Machine-learning estimates, not calculations

formula, functional, work per unit area to separate the interface into two free surfaces [J/m²]
trigonal Sc2C(0001) with a cubic TiRu(100) overlayer, ML-estimated r²SCAN+rVV10, 3.7